Properties predicted by machine learning for real and hypothetical materials.

With an ML model of a learned potential, we obtain for a-Ge16As9Se75 a dens. of 4.01 g/cm³.
Calculations on crystalline W3ZrC4 on amorphous Al2O3 with ML-r2SCAN (remark: a learned potential made the glass; this method failed a lab check) yield an EWF of 3.97 eV.